ZnMn3O7 in P63, Mn migration by the interstitial mechanism, charge: 2, path: the easiest | ML-r2SCAN on a learned potential's paths | activation energy for migration: 1.63 eV
InAgTe$_{2}$ in I$\bar{4}$2d, tetragonal, Ag vacancy diffusion, ion charge: 1, path: the easiest | ML-r2SCAN+rVV10 on a learned potential's paths | activation energy for migration: 0.73 eV
H9C5NO in P-1, O migration by the interstitial mechanism, path: the easiest | ML-r2SCAN on a learned potential's paths | activation energy for migration: 0.64 eV
SrCN2 in R-3m, Sr migration by the vacancy mechanism, charge: 2, path: the easiest | ML-HSE06 on a learned potential's paths | activation energy for migration: 1.11 eV
ordered Ti$_{0.75}$Zr$_{0.25}$O$_{2}$ in P1, triclinic, O vacancy diffusion, ion charge: -2, path: the easiest | ML-HSE06 on a learned potential's paths | activation energy for migration: 0.73 eV
Na$_{3}$Co$_{6}$Te$_{2}$PdO$_{18}$ in P2$_{1}$, monoclinic, O vacancy diffusion, ion charge: -2, path: the easiest | ML-HSE06 on a learned potential's paths | activation energy for migration: 1.10 eV
GaSc in Cmcm, orthorhombic, Ga vacancy diffusion, path: the easiest | ML-r2SCAN on a learned potential's paths | activation energy for migration: 0.68 eV
Sn$_{2}$SrBa$_{2}$S$_{5}$ in P$\bar{1}$, triclinic, S vacancy diffusion, ion charge: -2, path: the easiest | ML-HSE06 on a learned potential's paths | activation energy for migration: 0.81 eV
Ni2AlB2 in Cmmm, B migration by the vacancy mechanism, path: the easiest | ML-r2SCAN on a learned potential's paths | activation energy for migration: 0.78 eV
Zr$_{2}$Tb in P6/mmm, hexagonal, Zr vacancy diffusion, path: the easiest | ML-r2SCAN on a learned potential's paths | activation energy for migration: 0.75 eV
CdGeP$_{2}$ in I$\bar{4}$2d, tetragonal, Cd diffusing interstitially, ion charge: 2, path: the easiest | ML-r2SCAN on a learned potential's paths | activation energy for migration: 0.22 eV
MgN$_{2}$F$_{12}$ in P$\bar{1}$, triclinic, F vacancy diffusion, ion charge: -1, path: the easiest | ML-HSE06 on a learned potential's paths | activation energy for migration: 0.43 eV
In$_{2}$SeS$_{2}$ in Immm, orthorhombic, In vacancy diffusion, ion charge: 3, path: the easiest | ML-r2SCAN+rVV10 on a learned potential's paths | activation energy for migration: 0.81 eV
TiMgO$_{3}$ in R$\bar{3}$, rhombohedral, Mg diffusing interstitially, ion charge: 2, path: the easiest | ML-r2SCAN on a learned potential's paths | activation energy for migration: 2.17 eV
Mo$_{2}$Zr$_{2}$C$_{3}$ in R$\bar{3}$m, rhombohedral, C diffusing interstitially, path: the easiest | ML-r2SCAN on a learned potential's paths | activation energy for migration: 1.64 eV
Ga3InAs4 in P-43m, In migration by the interstitial mechanism, charge: 3, path: the easiest | ML-HSE06 on a learned potential's paths | activation energy for migration: 0.82 eV
Lu$_{2}$BaO$_{4}$ in Pnma, orthorhombic, O vacancy diffusion, ion charge: -2, path: the easiest | ML-r2SCAN on a learned potential's paths | activation energy for migration: 0.71 eV
PdV$_{3}$ in Pm$\bar{3}$n, cubic, vanadium vacancy diffusion, path: the easiest | ML-r2SCAN on a learned potential's paths | activation energy for migration: 0.64 eV
TaRb$_{3}$S$_{4}$ in I$\bar{4}$3m, cubic, Rb vacancy diffusion, ion charge: 1, path: the easiest | ML-r2SCAN+rVV10 on a learned potential's paths | activation energy for migration: 0.37 eV
YGa$_{3}$B$_{3}$O$_{12}$H$_{3}$ in R3, rhombohedral, Y vacancy diffusion, ion charge: 2, path: the easiest | ML-r2SCAN on a learned potential's paths | activation energy for migration: 3.26 eV
GaScO$_{3}$ in Pnma, orthorhombic, O vacancy diffusion, ion charge: -2, path: the easiest | ML-HSE06 on a learned potential's paths | activation energy for migration: 0.61 eV
Co$_{4}$Sc$_{11}$ in Fm$\bar{3}$m, cubic, Sc diffusing interstitially, path: the easiest | ML-r2SCAN on a learned potential's paths | activation energy for migration: 0.58 eV
Ba7Al2Se9 in P312, Al migration by the interstitial mechanism, charge: 2, path: the easiest | ML-HSE06 on a learned potential's paths | activation energy for migration: 0.92 eV
In$_{2}$Hf$_{3}$Ca$_{6}$O$_{15}$ in C2/m, monoclinic, Ca diffusing interstitially, ion charge: 2, path: the easiest | ML-HSE06 on a learned potential's paths | activation energy for migration: 1.04 eV